Estimates, from a fitted model

# ML-estimated elastic constant C12 [GPa]; ML-estimated bulk modulus B [GPa]; ML-estimated Debye temperature θ_D [kelvins]; ML-estimated formation enthalpy [eV/atom]; ML-estimated melting temperature T_m [K]
CsLi2CoCl5, 13.9 18.6 200 -1.81 730
AsGaHfO₇Pb, 60 89 340 -2.23 1500
Na2CoNb2I2O12, 43.6 59 340 -1.77 1100
ZrGe₀.₃₇₆Si₀.₅₆₄, 88 139 470 -0.99 2400
H₃In, 10.3 16.4 230 0.33 350
CaCoPd₂O₆, 104 154 420 -1.33 1500
Fe₂Ge, 118 155 360 -0.08 1200
Ti₂Tb₂Se₇, 41.4 70 240 -1.60 1500
Zn₀.₆Rh₀.₄, 125 155 350 -0.43 1400
V0.72Ti0.28, 112 140 330 -0.03 1700
Ti₁.₁₄Rh₂.₈₆, 176 233 430 -0.63 1900
Al₃KBr₁₀, 5.4 8.9 120 -1.49 440
Fe₀.₃₃Pt₀.₆₇, 144 241 290 -0.22 1900
Fe₀.₉Mn₀.₁, 104 142 440 0.00 1600
Ru₂₉Sm₃Si₄B₁₀, 179 264 390 -0.36 2000
O0.3Se0.7, 9.3 15.4 170 -0.31 510
HgBrF, 38.3 40.9 140 -1.07 600
scandium iodide, 7.9 13.9 130 -1.40 1000
Co₁.₂₅P₀.₉₄As₀.₀₆, 113 178 500 -0.54 1500
Al₃Cr, 56 104 570 -0.16 1500
CrNaKO₄ [P6₃], 19.9 31.2 330 -2.03 980
manganese tetrafluoride, 14.5 19.3 310 -2.33 530
Y₀.₄Fe₂.₅₂₅Ca₀.₀₈₁Mg₀.₀₆₉Al₁.₉Si₃O₁₂, 113 180 720 -2.87 1700
CdIr, 141 176 250 0.07 1600